Neural-network predictions for known or invented materials (not calculations)

bilayer TiNbSe4
functional: ML-r2SCAN+rVV10
remark: this method failed a lab check
work of separation: 0.36 J/m²